Values estimated by a neural network for possibly hypothetical materials

* Ge₁₁H₁₈N₂Sn (P1̄, triclinic): ML-r2SCAN+rVV10 energy offset between the first and second valence bands 0.128 eV
* C₉H₁₄As₄S (P1̄, triclinic): ML-r2SCAN+rVV10 energy offset between the first and second valence bands 0.095 eV